Estimates for ideal, clean interfaces

When pyrite-type PdAs2(100)/H-phase Ti2AlN(0001) is calculated with ML-predicted r2SCAN+rVV10, the work of separation is 3.9 J/m². We ran ML-predicted r2SCAN+rVV10 on α-BaCu2Se2(001)/cubic Li2Te(111) and found that its work of separation is 0.5 J/m². When Cu(001) bonded to TaB(101) is calculated with ML-predicted r2SCAN+rVV10 (remark: this method has passed no lab check, and failed one on pairs that react), the work of separation is 3.7 J/m². We ran ML-predicted r2SCAN+rVV10 on fcc Cu(111)/hexagonal LiPd(10-11) and found that its work of separation is 2.7 J/m². We ran ML-predicted r2SCAN+rVV10 on CaF2-type NiSi2(111)/MgCu2-type ScNi2(111) and found that its work of separation is 3.8 J/m². We ran ML-predicted r2SCAN+rVV10 on cubic Mo3Si(100)/face-centered cubic Rh(111) and found that its work of separation is 4.9 J/m². We ran ML-predicted r2SCAN+rVV10 on Fm-3m Pt(110) on Fddd BaAu2P4(001) (remark: this method failed a lab check: work of separation) and found that its work of separation is 3.2 J/m². When Fm-3m Ir(110) on Cmcm YSi(111) is calculated with ML-predicted r2SCAN+rVV10, the work of separation is 4.4 J/m². We ran ML-predicted r2SCAN+rVV10 on tetragonal YPO4(110)/SiO2(001) (P41212) and found that its work of separation is 1.9 J/m². When P21/c Co2Al9(101) on Im-3m Li(111) is calculated with ML-predicted r2SCAN+rVV10, the work of separation is 2 J/m². We ran ML-predicted r2SCAN+rVV10 on L12 VRh3(111)/trigonal SrMg2As2(0001) (remark: this method failed a lab check: work of separation) and found that its work of separation is 1.9 J/m². We ran ML-predicted r2SCAN+rVV10 on monoclinic HfSe3(10-1)/SiO2(110) (I-42d) and found that its work of separation is 0.8 J/m². When Fd-3m TiW(111) [bcc (111)] on R-3m Ca2PI(0001) is calculated with ML-predicted r2SCAN+rVV10 (remark: this method failed a lab check: work of separation), the work of separation is 0.6 J/m². We ran ML-predicted r2SCAN+rVV10 on Ni(111) bonded to MgO(001) (remark: this method failed a lab check: a work of adhesion's change between two substrates) and found that its work of separation is 1.1 J/m². When orthorhombic Pt3Ge2(100)/orthorhombic MgGeN2(100) is calculated with ML-predicted r2SCAN+rVV10 (remark: this method failed a lab check: work of separation), the work of separation is 2.3 J/m². We ran ML-predicted r2SCAN+rVV10 on P63/mmc Ti3Al(0001) on Fm-3m ThO2(110) (remark: this method failed a lab check: work of separation) and found that its work of separation is 1.6 J/m². When Fm-3m YB12(110) on Fm-3m RbH(110) is calculated with ML-predicted r2SCAN+rVV10 (remark: this method failed a lab check: work of separation), the work of separation is 1.1 J/m². When MoSi2-type OsAl2(001)/trigonal HfS2(0001) is calculated with ML-predicted r2SCAN+rVV10, the work of separation is 1.2 J/m². We ran ML-predicted r2SCAN+rVV10 on orthorhombic CoB(001)/orthorhombic BaI2(100) (remark: this method failed a lab check: work of separation) and found that its work of separation is 0.9 J/m². We ran ML-predicted r2SCAN+rVV10 on Pnnm Pd2B(010) on P-421c Pd4S(100) and found that its work of separation is 3.2 J/m². When tetragonal W2B(001)/L12 PaIr3(100) is calculated with ML-predicted r2SCAN+rVV10, the work of separation is 6.8 J/m². We ran ML-predicted r2SCAN+rVV10 on full-Heusler Co2MnGe(110)/hexagonal K3P(0001) (remark: this method failed a lab check: work of separation) and found that its work of separation is 0.8 J/m². When orthorhombic Ni2Si(101)/orthorhombic CaH2(001) is calculated with ML-predicted r2SCAN+rVV10 (remark: this method failed a lab check: work of separation), the work of separation is 1.5 J/m². When hexagonal Ta4AlC3(0001)/cubic GaAs(110) is calculated with ML-predicted r2SCAN+rVV10 (remark: this method failed a lab check: work of separation), the work of separation is 2.8 J/m².